Estimated by a model fitted to DFT

crystal & symmetry & system & theory & result \\
\hline
4H-SiC & P63mc & B on C's site next to Ge on C's site & ML-estimated HSE06 hybrid DFT & binding energy (positive if they attract) (B_C(-1) + Ge_C(0) → B_C–Ge_C(-1)) 0.03 eV \\
m-HfO2 & - & Be–Lu complex (Be_Hf–Lu_Hf) & surrogate HSE06 hybrid DFT & binding energy (positive if they attract) (Fermi level at mid-gap) -0.15 eV \\
ordered Hf0.5Zr0.5O2 & Pc, #7 & Ag–Fe complex (Ag_Zr–Fe_Hf), chemically ordered alloy & ML-HSE06 hybrid DFT & binding energy (positive if they attract) (between neutral defects) 0.61 eV \\
monoclinic ZrO2 & - & In–W complex (In_Zr–W_Zr) & surrogate HSE06 hybrid DFT & binding energy (positive if they attract) (Fermi level at the conduction band's bottom) -0.11 eV \\